Rough figures, taken from calculations and perturbed at random

## β-Ga2O3 (C2/m), C on O's site next to Si on Ga's site
approximate HSE06 results
binding energy (positive if they attract) (between neutral defects): 1.09 eV

## C (Fd$\bar{3}$m), $\mathrm{O_{C}}$-$\mathrm{N_{C}}$ pair
approximate HSE06 results
binding energy (positive if they attract) (between neutral defects): 4.36 eV

## 4H-SiC, $\mathrm{V_{C}}$-$\mathrm{P_{Si}}$ pair
approximate HSE06 results
binding energy (positive if they attract) (P_Si(+1) + v_C(+2) → P_Si–v_C(+3)): -0.94 eV

## monoclinic HfO$_{2}$ (P2$_{1}$/c), $\mathrm{N_{O}}$-$\mathrm{La_{Hf}}$ pair
approximate HSE06 results
remark: La_Hf–N_O(+5) may not be converged; the host may rearrange around La_Hf(+2); the host may rearrange around N_O(+6); N_O(+6) may not be converged
binding energy (positive if they attract) (Fermi level at the host's own trapped hole's level): 0.26 eV

## zinc-blende InP (F-43m), C on P's site next to Mg on In's site
approximate HSE06 results
remark: the host may rearrange around C_P–Mg_In(+2)
binding energy (positive if they attract) (Fermi level at the valence band's top): 0.18 eV

## rutile SnO2 (P42/mnm), Zn on Sn's site next to Zn on Sn's site
approximate HSE06 results
remark: the host may rearrange around Zn_Sn–Zn_Sn(-2)
binding energy (positive if they attract) (Zn_Sn(-1) + Zn_Sn(-1) → Zn_Sn–Zn_Sn(-2)): 0.47 eV

## InGaZnO$_{4}$ (P2/m), $\mathrm{V_{Zn}}$-$\mathrm{V_{Zn}}$ pair, ordered arrangement of the alloy atoms
approximate HSE06 results
remark: v_Zn–v_Zn(0) can rearrange into a lower defect; v_Zn–v_Zn can rearrange into a lower defect; the host may rearrange around v_Zn(0)
binding energy (positive if they attract) (between neutral defects): 1.56 eV

## fluorite CaF$_{2}$, $\mathrm{Na_{Ca}}$-$\mathrm{Na_{Ca}}$ pair
approximate HSE06 results
binding energy (positive if they attract) (Na_Ca(-1) + Na_Ca(0) → Na_Ca–Na_Ca(-1)): 0.43 eV